# Surrogate-model predictions for materials that may not exist (not simulated directly)

crystal & space group & case & theory & remark & result \\
\hline
bilayer ZnAl2S4 & - & - & ML-r2SCAN+rVV10 & this method failed a lab check & work of separation W$_{sep}$ 0.449 J/m2 \\
ZnCoBr$_{4}$ & C222$_{1}$ & - & ML-HSE06 hybrid DFT & - & predicted energy gap 4.03 eV \\
Pt$_{2}$TiIn & Fm-3m & - & ML-r2SCAN meta-GGA & without LO-TO splitting & highest-frequency Γ mode without LO–TO splitting 192 cm^-1 \\
Li2TeCl6 & P-31m & (0001) surface & ML-r2SCAN meta-GGA & - & surface energy per unit area 0.04 J/m2 \\
Ru & P63/mmc & dilute Sb solute & ML-r2SCAN meta-GGA & - & heat of solution with respect to the pure elemental solute 1.01 eV \\
interface between AlCd and SiO$_{2}$ & - & - & ML-r2SCAN meta-GGA & a learned potential made the glass; this method failed a lab check & Φ$_{m}$,eff 3.86 eV \\
ScRuRhSi$_{2}$(110) & I-4m2 & - & ML-r2SCAN meta-GGA & - & surface energy per unit area 2.00 J/m2 \\
Zr & Imma & (011) surface & ML-r2SCAN+rVV10 & - & surface energy per unit area 1.98 J/m2 \\
Ca3Rh2Ga4 & P-3m1 & - & ML-r2SCAN meta-GGA & - & plasma frequency 3.95 eV \\
Sr$_{2}$GaMoO$_{6}$ & I4/m & - & ML-HSE06 hybrid DFT & - & high-frequency dielectric constant 4.62 \\
LiSrLaS$_{3}$ & Pnma & - & ML-r2SCAN meta-GGA & - & hole effective mass m$_{h}$* 1.50 m_e \\
Au & P63/mmc & dilute Al solute & ML-r2SCAN meta-GGA & - & heat of solution with respect to the pure elemental solute -0.83 eV \\
Ga4SnSb2Se & I-42m & Sn on Se's site & ML-r2SCAN with HSE06 band edges & further charges may be stable & acceptor ionization energy (0/1-) 0.14 eV \\
In$_{0.75}$Al$_{0.25}$As$_{0.3125}$P$_{0.125}$Sb$_{0.5625}$/Hg$_{0.3125}$Mg$_{0.6875}$Te heterojunction, coherently strained to (001)-oriented Hg$_{0.0625}$Cd$_{0.9375}$Te & - & - & ML-HSE06+SOC & this method failed a lab check & valence band offset (In$_{0.75}$Al$_{0.25}$As$_{0.3125}$P$_{0.125}$Sb$_{0.5625}$ relative to Hg$_{0.3125}$Mg$_{0.6875}$Te) 0.75 eV \\
NbRh on N-terminated diamond(001) & - & - & ML-r2SCAN with HSE06 band edges & this method failed a lab check & electron barrier height 3.37 eV \\
Be$_{3}$Sn$_{2}$GeAs$_{6}$ & I-42d & neutral vacant As site (VAs), As-rich & ML-r2SCAN meta-GGA & - & formation enthalpy 2.26 eV \\